Approximate values from a learned model for possibly hypothetical materials (not first-principles results).

ML-r2SCAN run on MgLu2SiGe in Cmcm, no. 63 finished: estimated E_gap = 0.00 eV
ML-HSE06 run on Mg4SnN4 in P-1 finished: high-frequency dielectric constant = 5.22
ML-r²SCAN+rVV10 with HSE06 band edges run on ZnSr2Sb2 in Ibam, no. 72, N_Sb defect, defect formation energy minimized over growth conditions (remark: further charges may be stable) finished: formation energy with the Fermi level at midgap = 2.24 eV
ML-r²SCAN+rVV10 run on MgZn2N2 (0001) [P-3m1] covered by lanthanum gallate (001) (remark: this method failed a lab check) finished: ideal work of separation (W_sep) = 1.06 J/m2
ML-r2SCAN run on Ir in Fm-3m, no. 225, dilute limit of Zn doping finished: solution energy referenced to the solute's elemental chemical potential = -0.20 eV
ML-r²SCAN with HSE06's shift run on melt-quenched amorphous lutetium tantalum titanium oxide (Lu0.58Ta0.36Ti0.06O1.89) (remark: a learned potential made the glass; this method failed a lab check) finished: estimated band gap energy by the Tauc method = 4.71 eV
ML-r²SCAN, quasi-harmonic to first order run on Y2NbZnSiAu in C222 finished: α_V/3 at 300 K (r2SCAN) = 10.1 ×10⁻⁶ K⁻¹
ML-r2SCAN run on MnCd3O4 in Cmmm, no. 65 finished: bulk modulus B = 147 GPa
ML-r2SCAN run on BaN2S6 in Cmce, no. 64, absolute temperature 300 K finished: isotopically pure κ_ph = 0.59 W/mK
ML-r²SCAN+rVV10 run on BeSr2Sb2 in Pnma, no. 62 (remark: without LO-TO splitting) finished: highest Γ-point phonon frequency = 541 cm-1
ML-HSE06 + spin-orbit coupling run on Ga0.5625In0.4375As/Ga0.75In0.25As heterojunction, coherently strained to (001)-oriented GaSb (remark: this method failed a lab check) finished: valence band offset of In0.4375Ga0.5625As with respect to In0.25Ga0.75As = -0.07 eV
ML-r2SCAN run on SrGe6N8 in Imm2, no. 44 finished: heat of formation = -0.37 eV per atom
ML-r²SCAN with HSE06's shift run on amorphous Bi64Ta36 oxide (remark: a learned potential made the glass; this method failed a lab check) finished: estimated band gap energy by the Tauc method = 3.73 eV
ML-HSE06 run on amorphous Sb25Ge17Te45S13 (remark: a learned potential made the glass) finished: estimated E_gap (excl. tail states) = 1.39 eV
ML-r2SCAN run on Ni6ZnAl2Li5 in Pm, no. 6 finished: heat of formation = -0.18 eV per atom
ML-r²SCAN+rVV10 with HSE06 band edges run on La2Se3 in I4/mmm, no. 139, Vac_Se defect, defect formation energy minimized over growth conditions (remark: further charges may be stable) finished: formation energy with the Fermi level at midgap = -1.00 eV
ML-r2SCAN run on Ta3Ba in contact with amorphous alumina, with 4.5 interfacial O atoms per nm² (remark: a learned potential made the glass; this method failed a lab check) finished: WF_eff = 3.12 eV
ML-r²SCAN+rVV10 run on Sc2SrSe4 in Pnma, no. 62 finished: heat of formation = -2.13 eV per atom
ML-r²SCAN+U run on Ag2HfCr2O6 in C2/m finished: m_h* = 3.5 m0
ML-r2SCAN run on Be2GeS4 in Pnma, no. 62, (100) slab finished: VBM depth below vacuum = 6.74 eV
ML-r²SCAN+rVV10 run on 1L-HfSe2/vanadium ditelluride interface finished: ideal work of separation (unrelaxed) = 0.27 J/m2
ML-r²SCAN+rVV10 with HSE06 band edges run on thulium oxide (110) deposited on Si3Ge (112) [diamond structure (110)] (remark: 4f levels left out) finished: valence band offset of Tm2O3 with respect to Si3Ge = -3.90 eV
ML-r²SCAN+rVV10 run on bilayer TaIrTe4 (remark: this method failed a lab check) finished: work of adhesion (W_ad) = 0.353 J/m2
ML-r²SCAN+rVV10 run on melt-quenched amorphous Te-As-Si-Sn (26 at.% As, 15 at.% Si and 8 at.% Sn, balance Te) (remark: a learned potential made the glass) finished: dens. = 5.04 g cm⁻³